A fitted model's guesses for materials that may not exist (not calculations):

With ML-r2SCAN and r2SCAN+rVV10, we obtain for SbSe3Y (space group P2_1/m, monoclinic) an electronic permittivity of 8.9.
With ML-r2SCAN and r2SCAN+rVV10, we obtain for disilver sulfide (space group Fm-3m, cubic) an electronic permittivity of 7.45.
With ML-HSE06, on the structure from r2SCAN+U, we obtain for K4Na6Zn5Ge5O20 (space group Pm-3) an electronic permittivity of 2.70.
With ML-HSE06, on the structure from r2SCAN+U, we obtain for Ge11MnO24 (space group P1, triclinic) an electronic permittivity of 3.63.